None of the values below was calculated or measured; each is a machine-learned estimate of what the named method would yield. Some random noise has been added.

ML-estimated HSE06 puts the binding energy (separated minus paired, all defects neutral) for the Br-on-O substitution next to the N_i defect in litharge-type SnO at 0.2 eV.
Here the binding energy (energy released when two neutral defects form a neutral pair) for the Bi-on-S substitution adjacent to the Pd_i defect in WS2 (P63/mmc) is given by ML-estimated HSE06 as 1.21 eV.
If ML-estimated HSE06 is used for the first-neighbour pair formed by Ti at an interstitial site and the Mo-on-Ge substitution in quartz-type GeO2, the resulting association energy (energy released on pairing, with all species neutral) is 2.6 eV.
If ML-estimated r2SCAN is used for Ag(111) on B-ended VB2(0001) (aluminium diboride structure) with a sheet density of 7.4e14 C atoms per cm² trapped beneath the film (remark: not checked against measurements), the resulting impurity-modified work of separation is 0.44 J/m².
Our ML-estimated r2SCAN estimate of the bulk-to-interface segregation energy for the NbGe2/Si(110) heterointerface hosting a single Mn interstitial (remark: an idealized interface) is about -2.1 eV.
The pair binding energy obtained with ML-estimated HSE06 for substitutional Sb on the Si site and Al on a host lattice site in adjacent positions in the silicon lattice (remark: all defects neutral) is about 1.8 eV.
Note on SiGe (F-43m) containing Be on the Si sublattice and W occupying one Ge site as nearest neighbours: defect binding energy (pair and separate parts all uncharged, positive means bound) with ML-estimated HSE06 is about 0.41 eV.
As for amorphous Sn0.6Zn0.4O1.6 on Si(001) with an interstitial Ti atom at the interface (remark: an idealized interface; a learned potential made the glass), the best-site segregation energy (interface minus semiconductor interior) with ML-estimated r2SCAN comes out at about -1.82 eV.
As for a single Zn interstitial at the junction of Al and Si(110) (remark: an idealized interface), the solute segregation energy (energy with the dopant at its preferred interface site less that with it in the semiconductor) with ML-estimated r2SCAN comes out at about -2.5 eV.
The pair dissociation energy (energy needed to split the neutral pair into isolated neutral defects) that ML-estimated HSE06 assigns to the nearest-neighbour configuration of Cu at an interstitial site and an interstitial Zr atom in Al2O3 (C2/m) is -0.1 eV.
In the ML-estimated r2SCAN description of a single F interstitial at the junction of Pb and Si(110) (remark: an idealized interface), the bulk-to-interface transfer energy (dopant energy at the best interface site minus that in the semiconductor) is -2.4 eV.
Method: ML-estimated HSE06; property: pairwise binding energy; structure: the nearest-neighbour pair of the S_i defect and Ni on the Hf sublattice in HfO2 (Pca21) (remark: all defects neutral); value: 4.2 eV.
Checked the ML-estimated r2SCAN segregation energy (minimum dopant energy over interface sites minus its energy within the semiconductor) for interstitial Pt located at the SiGe(001)/Yb3Si5 boundary (remark: an idealized interface) and got -4.3 eV.
Using ML-estimated r2SCAN, we find that the work of separation (relaxed, with the impurity staying on whichever surface gives the lower energy) for the Pd(111)/Al-ended γ-LiAlO2-type LiAlO2(101) stack with 2.4e14 atoms/cm² of S between the layers (remark: not checked against measurements) is 0.9 J/m2.
Here the energy of segregation (dopant at the optimal interface site minus dopant in the semiconductor) for one Nb atom in an interstitial position at the interface of Si(110) with an overlayer of Cr3Si (remark: an idealized interface) is given by ML-estimated r2SCAN as about -2.23 eV.
The ML-estimated r2SCAN value of the segregation energy per atom (most stable interface position minus a position inside the semiconductor) for the TiPt3/Si(001) interface with the Al_Si substitutional defect (remark: an idealized interface) is about -1.3 eV.
For the nearest-neighbour configuration of substitutional O on the As site and the Zn interstitial in zinc-blende GaAs, the pair binding energy (energy of the isolated neutral defects minus that of the neutral pair) at the ML-estimated HSE06 level of theory is about 1.6 eV.
